Crystal  Theory  Remark  Work of separation [J/m^2]
Cu(001) on InTaO4(010) (wolframite structure)  ML-r²SCAN+rVV10  this method failed a lab check  1.40